Machine-learning estimates, not calculations

formula; space group; case; method; remark; result
monoclinic ZrO2; P21/c; interstitial Cu next to interstitial O; ML-DFT-HSE06; shallow levels aren't counted; transition level above valence band (-1/-3) 4.97 eV
baddeleyite-type hafnium dioxide; -; Cr_i-Si_Hf complex; surrogate DFT-HSE06; shallow levels aren't counted; transition level above valence band (+3/+2) 2.19 eV
cuprite dicopper oxide; -; H_i-Al_Cu complex; ML-estimated DFT-HSE06; shallow levels aren't counted; transition level above valence band (+2/+1) 0.08 eV
MgO; Fm-3m; S on O's site next to Sc on Mg's site; estimated DFT-HSE06; shallow levels aren't counted; transition level above valence band (+3/+1) 0.12 eV
wurtzite GaN; P63mc; interstitial C next to interstitial Ni; estimated DFT-HSE06; shallow levels aren't counted; transition level above valence band (+2/+1) 1.27 eV
bixbyite scandium(III) oxide; -; Se_O-C_O complex; ML-predicted DFT-HSE06; shallow levels aren't counted; transition level above valence band (+6/+4) 2.26 eV
corundum (aluminium oxide); -; Se_O-Fe_Al complex; surrogate DFT-HSE06; shallow levels aren't counted; transition level above valence band (+3/+2) 0.69 eV
β-Ga2O3; C2/m; Cl on O's site next to Li on Ga's site; estimated DFT-HSE06; shallow levels aren't counted; transition level above valence band (+1/0) 1.15 eV
α-quartz silicon(IV) oxide; -; S_O-Ca_Si complex; estimated DFT-HSE06; shallow levels aren't counted; transition level above valence band (+2/+1) 1.81 eV
zinc-blende CdTe; F-43m; Al on Cd's site next to F on Te's site; ML-estimated DFT-HSE06; shallow levels aren't counted; transition level above valence band (+2/0) 1.12 eV
β-trisilicon tetranitride; -; P_N-B_Si complex; ML-DFT-HSE06; shallow levels aren't counted; transition level above valence band (+1/0) 1.65 eV
zinc-blende indium monophosphide; F-43m; Ti_In-Sb_In complex; ML-predicted DFT-HSE06; shallow levels aren't counted; transition level above valence band (+3/+2) 0.44 eV
anatase (titanium(IV) oxide); -; Te_O-B_Ti complex; estimated DFT-HSE06; shallow levels aren't counted; transition level above valence band (+7/+5) 0.99 eV
cubic BN; -; defect pair of a C dopant on a B site and a Zn dopant on a B site; estimated DFT-HSE06; shallow levels aren't counted; transition level above valence band (0/-2) 5.59 eV
3C-carborundum; F-43m; H_i-Al_C complex; ML-predicted DFT-HSE06; shallow levels aren't counted; transition level above valence band (+2/+1) 0.41 eV
2H-WS2; P63/mmc; Sc on W's site next to Se on S's site; ML-DFT-HSE06; shallow levels aren't counted; transition level above valence band (-1/-2) 0.67 eV
2H-molybdenum(IV) sulfide; -; O_S-B_Mo complex; estimated DFT-HSE06; shallow levels aren't counted; transition level above valence band (-1/-2) 0.7 eV
zinc-blende aluminium arsenide; -; complex of an interstitial vanadium atom and an interstitial vanadium atom; surrogate DFT-HSE06; shallow levels aren't counted; transition level above valence band (+1/0) 1.62 eV
alpha-quartz GeO2; P3121; Mg on Ge's site next to Zr on Ge's site; surrogate DFT-HSE06; shallow levels aren't counted; transition level above valence band (-1/-2) 3.2 eV
hexagonal lanthanum(III) oxide; P-3m1; Fe_i-Ti_La complex; estimated DFT-HSE06; shallow levels aren't counted; transition level above valence band (+1/0) 3.91 eV
c-indium sesquioxide; -; Hf_In-Ca_In complex; ML-DFT-HSE06; shallow levels aren't counted; transition level above valence band (+1/0) 0.32 eV
zinc-blende gallium(III) antimonide; F-43m; Be_i-Ti_Ga complex; ML-predicted DFT-HSE06; shallow levels aren't counted; transition level above valence band (+3/+1) 0.02 eV
cubic yttrium(III) oxide; -; Zr_Y-Sn_Y complex; ML-estimated DFT-HSE06; shallow levels aren't counted; transition level above valence band (+2/0) 3.7 eV
ZrSiO4; I41/amd; Ge on Zr's site next to Hf on Si's site; ML-DFT-HSE06; shallow levels aren't counted; transition level above valence band (0/-2) 4.65 eV